All results below come from a machine-learned surrogate that estimates what the named method would give; none is a calculation or measurement. Some random noise has been added.

We consider Mg on Ge's site next to Pd on Ge's site in diamond-cubic Ge (Fd-3m), for which the ML-predicted hybrid DFT (HSE06) E_b for neutral defects (isolated defects minus complex) is 1.1 eV.
[ML-predicted hybrid DFT (HSE06)] The interstitial-to-cluster binding energy for the vacancy-dopant cluster Be3V in silicon with a single nitrogen interstitial attached (remark: all defects neutral) is 3.86 eV.
When the Nᵢ–Auᵢ pair in diamond-cubic germanium is treated with ML-predicted hybrid DFT (HSE06), the binding energy for neutral pair from neutral constituents (> 0 is attractive) is 1.78 eV.
Entry for a monovacancy with one As and one Si substituted in its first shell in diamond-cubic germanium: ML-predicted hybrid DFT (HSE06) cluster binding energy (isolated neutral vacancy and dopants minus the neutral cluster) = 1.4 eV.
